Please note that all values here are machine-learned estimates of the indicated method's results, not actual calculations or measurements. Some random noise has been added.

If you need the relaxed work of separation (cost per unit area of detaching the film, with the impurity on the more favourable face) for Ag(001) bonded to rock salt-type ZrN(001) with Zr at 5.7 atoms per nm² in between (remark: not checked against measurements), surrogate r2SCAN gives 2.08 J/m2.
For the Nb(110)/rock salt-type TiN(110) junction incorporating a sheet density of 1.1e15 Al atoms per cm² (remark: not checked against measurements), the relaxed film-substrate work of separation at the surrogate r2SCAN level of theory is about 2.9 J/m2.
The value we adopt for the surrogate r2SCAN+rVV10 work of separation of a film of Au(001) on Ta2B(101) (CuAl2 structure) with N impurities at 3.1e14 cm⁻² at the interface (remark: this method has passed no lab check, and failed one on pairs that react) is about 2.59 J/m².
Question: For the Sn(100)/ruthenium diboride-type OsB2(210) interface after the addition of a sheet density of 7.5e14 C atoms per cm² (remark: not checked against measurements), what is the relaxed separation work (lower of the values for leaving the impurity on the film or on the substrate) in surrogate r2SCAN? Answer: 1.0 J/m².
Here the work of separation (relaxed separated slabs minus the joined interface, per unit area, with the impurity on its preferred side) for Rh(111) on PtSi(011) (MnP structure) with F at 0.21 monolayer coverage trapped beneath the film (remark: not checked against measurements) is given by surrogate r2SCAN as 1.49 J/m².
